# ML estimates (not first-principles results)

Formula; Space group; Functional; E_f [eV atom⁻¹]
orthorhombic La₄PI₄Br₂; No. 64; ML-r2SCAN+rVV10; -1.83
monoclinic LaB₃Al₉; No. 12; ML-DFT (r2SCAN); -0.16
tetragonal Ac₂Zr₇Al₂₁C₂₄; No. 129; ML-DFT-PBEsol; -0.35
Ba6In6NiPtAu4; P1; ML-DFT (r2SCAN); -0.66
tetragonal Pd₅Cu₄Au₄; No. 87; ML-DFT (r2SCAN); -0.10
monoclinic Sc₄SiPBi₂; No. 10; ML-DFT (r2SCAN); -0.97
monoclinic Rh₃TiP₂; No. 11; ML-r2SCAN+rVV10; -0.93
BaCoWO6; C2; ML-r2SCANh; -2.22